Formula; Space group; System; Theory; Result
Hf2As3; C2/m; (010) surface; ML-r²SCAN; WF 4.54 eV
NbLaSe4; No. 13; -; ML-r2SCAN+rVV10; hole effective mass m_h* 0.58 mₑ